Approximate values from a learned model for known or invented materials (not simulated directly)

- VPd15Sn4 [P4/mmm]: ML-r2SCAN net magnetic moment 0.00 μB/atom
- triclinic Ba₂Cu₂VF₁₂ [P1̄]: ML-r²SCAN+U net magnetic moment 0.04 μB/atom
- RaAl2Si2O8 [P213]: ML-r²SCAN+rVV10 net magnetic moment 0.00 μB/atom
- tetragonal Ta₃Sr₅C₂ [P4/mbm]: ML-r2SCAN net magnetic moment 0.00 μB/atom
- trigonal KBeCr(PO₄)₂ [P3]: ML-r²SCAN+U net magnetic moment 0.21 μB/atom
- orthorhombic MgZnSn₂Se₁₆ [P2₁2₁2₁]: ML-r²SCAN+rVV10 net magnetic moment 0.00 μB/atom
- triclinic Pb₂VO₂F₅ [P1̄]: ML-r2SCAN net magnetic moment 0.00 μB/atom
- hexagonal As₄Mo₃N₉ [P6̄m2]: ML-r2SCAN net magnetic moment 0.00 μB/atom
- hexagonal Rb₃Ba₃GaAs₄ [P6₃mc]: ML-r2SCAN net magnetic moment 0.00 μB/atom
- orthorhombic Y₂Ge₃N₆ [Fdd2]: ML-r2SCAN net magnetic moment 0.00 μB/atom
- orthorhombic Sc₂Al₆Ga₂Si₂₇Ru₃₇ [P222₁]: ML-r2SCAN net magnetic moment 0.00 μB/atom
- FeInS3 [P63/mmc]: ML-r2SCAN net magnetic moment 0.00 μB/atom